1L WSe₂ supported on AuIn₂(111) / ML-r²SCAN+rVV10 / unrelaxed work of separation 0.39 J/m²
crystalline Sr₃Os on top of a-HfO₂, interfacial oxygen 7 nm⁻² / ML-r²SCAN (remark: a learned potential made the glass; this method failed a lab check) / effective work function 3.33 eV